Estimates, from a fitted model

The ML-estimated band-gap energy of Ce0.8Nd0.2O1.875 is close to 3.20 electron volts. The ML-estimated band-gap energy of MgCdSiS4 is close to 3.52 electron volts. The ML-estimated band-gap energy of Hg0.15Mg0.85S is close to 3.08 electron volts. The ML-estimated band-gap energy of AlK3Te3 is close to 2.95 electron volts.